Rough figures, taken from calculations and perturbed at random

[approximate hybrid DFT (HSE06)] diamond cubic silicon, Cᵢ-Fᵢ pair: binding energy E_b (positive if bound) for (Cᵢ-Fᵢ)′ from Cᵢ× + Fᵢ′ = 2.36 eV
[approximate hybrid DFT (HSE06)] anatase titanium dioxide, diffusion of interstitial He, charge state 0: migration energy (E_m) for three-dimensional transport = 0.44 eV